Rough figures, taken from calculations and perturbed at random

We ran approximate HSE06 on Mo on interstitial sites, q = +2 in ZrO2 (P21/c) (monoclinic, unpaired electrons: 2) (remark: In HSE06 the form with 0 unpaired electrons is 0.13 eV lower, and its own barrier is 3.35 eV) and found that its activation energy for migration (along [1 0 1]) is 2.55 eV. When the Zn_Ga substitutional defect in the first coordination shell of a single Fe atom replacing Ga in beta-Ga2O3 (C2/m) is calculated with approximate HSE06, the binding energy (positive if they attract) (between neutral defects) is 0.45 eV. We ran approximate HSE06 on one C atom in place of a host B atom immediately neighbouring a single N vacancy in h-BN (P63/mmc) (remark: C_B–v_N can rearrange into a lower defect) and found that its +2/+1 ionization level above the VBM is 0.41 eV. We ran approximate HSE06 on a vacancy left by a missing Al atom paired with a single Hf atom replacing Al at nearest-neighbour distance in rhombohedral LaAlO3 (remark: the host may rearrange around Hf_Al–v_Al(+2); the host may rearrange around Hf_Al–v_Al(+1)) and found that its location of ε(+2/+1) above the valence band edge is 0.95 eV.